NpK2O2Br4 (space group C2/m); ML-r2SCAN+rVV10; elastic constant (C12) 11 GPa
RuGe (space group P2_13); ML-r²SCAN; elastic constant (C12) 144 GPa
LaBaGe6 (space group Pmm2); ML-r²SCAN; elastic constant (C12) 36 GPa
Li3YMo2O14P2 (space group P-1); ML-r²SCAN; elastic constant (C12) 43 GPa
SrY2O2 (space group I4/mmm); ML-r2SCAN+rVV10; elastic constant (C12) 36 GPa
ZnGeAl5 (space group P4/mmm); ML-r²SCAN; elastic constant (C12) 60 GPa
C6H16Br2P2Sn (space group P-1); ML-r2SCAN+rVV10; elastic constant (C12) 7 GPa
CaCoP (space group Pnma); ML-r²SCAN; elastic constant (C12) 23 GPa
Hf2ZrAlGeRu (space group P4mm); ML-r²SCAN; elastic constant (C12) 128 GPa
Lu2Ga2SnO8 (space group P21/m); ML-r²SCAN; elastic constant (C12) 108 GPa
TaZnHgTe4W (space group Cm); ML-r2SCAN+rVV10; elastic constant (C12) 21 GPa
Ti3AgGe3Ir2 (space group I-43m); ML-r²SCAN; elastic constant (C12) 130 GPa
HfNiGe2 (space group Cmcm); ML-r²SCAN; elastic constant (C12) 113 GPa
VAu3Pt4 (space group C2/m); ML-r²SCAN; elastic constant (C12) 173 GPa
Ca8Ge3Pd4PtO24 (space group R-3); ML-r²SCAN; elastic constant (C12) 113 GPa
C12H10Cl2N4Hg (space group C2/c); ML-r2SCAN+rVV10; elastic constant (C12) 11 GPa